Machine-learning estimates.

Calculations on ScMgPtAg (100) (space group F-43m, #216) with ML-RPBE yield an adsorption energy of OH calculated with the RPBE functional of -1.59 eV.

With ML-r²SCAN+rVV10 with HSE06 band edges, we obtain for a MoP(10-11) contact on KBrO3(11-20) (remark: this method failed a lab check) an n-type barrier height of 1.86 eV.

Calculations on NiIn2GeO6 (space group P-3m1, #164) with ML-r²SCAN+U yield an E_f of -1.72 eV per atom.

Calculations on the (110) surface of InZrAsO6 (space group P42nm) with ML-r2SCAN meta-GGA yield an ionisation energy of 7.56 eV.

Calculations on CoAs2O6 (space group P-31m, #162) with ML-r²SCANh yield a predicted bandgap energy of 3.61 eV.

Calculations on Ra2Pa2O7 (space group Imm2, #44) with ML-r2SCAN meta-GGA yield an isotropic average of the lattice thermal conductivity tensor at 300 K without isotopic disorder (phonon Boltzmann equation, r2SCAN meta-GGA) of 2.12 W/m-K.

With ML-r2SCAN meta-GGA, we obtain for MgPdTeO6 (space group Pnc2, #30) an isotropic average of the lattice thermal conductivity tensor at 300 K without isotopic disorder (phonon Boltzmann equation, r2SCAN meta-GGA) of 20.5 W/m-K.

With ML-r²SCAN+rVV10, we obtain for the Ta(110)/δ-NbN(100) interface (remark: this method failed a lab check) a work of separation W_sep of 3.64 J/m².

Calculations on Al(001) deposited on Bi2O3(−101) with ML-r²SCAN+rVV10 with HSE06 band edges yield an n-type barrier height of 1.07 eV.

Calculations on Ba14La3GdMn10O40 (space group P-1) with ML-r²SCAN+U yield a hole effective mass of 12.0 mₑ.

Calculations on a Dy2O3(110)/InSb(100) stack, fit 2 with ML-r²SCAN+rVV10 with HSE06 band edges (remark: 4f levels left out) yield an Ev(Dy2O3) - Ev(InSb) of -3.15 eV.

Calculations on Hg dissolved in Cu at 850 K with ML-r2SCAN meta-GGA yield a Gibbs energy of GB segregation of -0.51 eV.